crystalline Hf3TaC4/amorphous ZrO2, interfacial oxygen 4.5 nm⁻² by ML-r²SCAN (remark: a learned potential made the glass) => unrelaxed W_sep 4.10 J m⁻²
Hf in P63/mmc, Ru in dilute solid solution by ML-r²SCAN => heat of solution ΔH_sol from the pure element 0.50 eV
NaLaFeNbO6 in P21, La and Na on each other's sites, charge: 0 by ML-r2SCAN+U => swap energy ΔE_swap for two nearby atoms 0.61 eV
Al in Fm-3m, Ti in dilute solid solution by ML-r²SCAN => heat of solution ΔH_sol from the pure element -1.15 eV
monolayer GaSe on Ni(100) by ML-r2SCAN+rVV10 with HSE06 band edges (remark: this method failed a lab check) => electron Schottky barrier 0.94 eV
La55H36B9 glass (density 2.168 g/cm³) by ML-r2SCAN+rVV10 (remark: a learned potential made the glass) => tensile modulus 47.1 GPa
YFeO3 in R3c by ML-r2SCAN+U (remark: without LO-TO splitting) => top zone-centre optical mode 671 cm-1
Ga2Nb (201) in Cmmm by ML-r²SCAN => work function Φ 4.39 eV
Ta2Ni3Ru3 in Pmmm by ML-PBEsol => elastic shear modulus 137 GPa
Y2ZnC in P63/mmc, Y migration by the vacancy mechanism, path: the easiest by ML-r2SCAN on a learned potential's paths => migration energy ΔEm 1.16 eV
Co(0001) on Ta2B(101) (CuAl2 structure) by ML-r2SCAN+rVV10 (remark: this method failed a lab check) => interfacial work of separation 4.61 J m⁻²
Pa-3 MgTe2(110) on Fd-3m Si(110) by ML-r2SCAN+rVV10 with HSE06 band edges => valence band discontinuity ΔEv (positive if higher in MgTe2) -0.48 eV